Estimates, from a fitted model

For each compound: ML-estimated volume per atom [Å^3]; ML-estimated highest optical phonon frequency [meV]
In0.12Ga0.88As: 23.2 33.4
F$_{25}$KMn$_5$Na$_2$Zn$_2$: 13.40 85.1
AsIr$_2$Zn$_3$: 15.12 34.7
C$_6$HgK$_2$MnN$_6$: 19.18 262
Zn3Dy2Ti3O12: 11.60 94.3
PH$_7$C$_2$O$_2$: 9.49 387
AgScSe$_2$: 22.1 30.5
AgHoS$_4$Sn: 23.0 42.8
NiPTi: 12.48 53.1
Tb0.2Pr2.8SnN0.91O0.08: 24.7 44.3
Nb2H8Ge5Cl8O5: 18.29 268
BCo$_2$La$_2$Sn$_2$: 20.4 62.7
LiB$_{8.55}$Sm$_{0.45}$PbO$_{15}$: 10.51 193
CsPr$_2$KS$_{0.24}$Se$_{3.76}$: 32.5 24.9
Br$_2$NbO: 23.0 79.9
KVCo3: 16.85 40.2
CdH4C3BrN3O: 13.21 403
EuMo$_2$O$_9$: 15.65 123
Ni$_9$PrW$_2$ (P2$_1$/m, no. 11): 12.94 38.2
AuInO$_4$Sr$_2$: 16.00 80.5
Gd$_2$LiO$_6$Ru (P2$_1$/c, no. 14): 11.65 89.2
Cl$_2$Ge$_4$N$_4$Na$_2$Pt: 17.18 108
Ca$_6$Ti$_4$Tl$_{43}$: 26.7 19.1
CdCo: 16.00 29.0
Cu$_{0.85}$Pd$_{0.15}$: 12.30 31.5
Cs$_3$Mo$_{15}$Se$_{17}$: 24.3 38.9
BrCl$_2$K: 30.3 39.7
RbScSe$_8$W$_2$: 28.7 43.7
F$_5$H$_6$N$_2$V: 8.97 341